- Bi4Mg3Ba2 [P-3m1]: ML-r2SCAN bulk elastic modulus 32.9 GPa
- HfNi2Si [Pnma]: ML-r2SCAN bulk elastic modulus 193 GPa